Surrogate-model predictions for possibly hypothetical materials.

Crystal & Method & Remark & Schottky barrier to the conduction band [eV] \\
\hline
diamond(111)/ScSe interface & ML-r2SCAN with HSE06 band edges & this method failed a lab check & 4.2 \\